Neural-network predictions for real and hypothetical materials:

ML-PBE0 run on CsTlEr4Nb2Te4O24 (C2) finished: optical permittivity ε_opt = 3.5
ML-r²SCAN+rVV10 run on film of BaTiO3 (11-20) (R3m) on GeSb2Te4 (0001) (R-3m) (remark: this method failed a lab check) finished: interface separation energy = 0.3 J/m²
ML-r²SCAN run on TaVMoRu (P4mm) finished: plasma frequency ωp = 4.0 eV
an ML model of a dielectric-dependent hybrid + SOC run on interface of LaAl0.25Lu0.75O3 with KNbO3 grown on KNbO3(001) (remark: this method failed a lab check) finished: conduction-band offset (KNbO3 minus LaAl0.25Lu0.75O3) = -3.8 eV
ML-r²SCAN with HSE06 band edges run on Sr2TeSe (R3m), Li on Sr's site, in the growth that favours it most (remark: further charges may be stable) finished: formation energy for EF in the middle of the band gap = 0.4 eV
ML-DD-RSH-CAM run on lanthanum niobate (LaNbO4) (C2/c), H_i center (remark: further charges may be stable) finished: (1+/0) donor level above the valence band = 4.8 eV
an ML model of a dielectric-dependent hybrid + SOC run on interface of Y0.5Bi0.5ScO3 with Ba0.5Pb0.5SnO3 grown on PbSnO3(001) (remark: this method failed a lab check) finished: valence-band offset (Y0.5Bi0.5ScO3 minus Ba0.5Pb0.5SnO3) = 0.8 eV
ML-r²SCAN+rVV10 run on P-3m1 NiTe2(0001) on P42/mnm ZnF2(100), fit 2 (remark: this method failed a lab check) finished: interface separation energy = 0.3 J/m²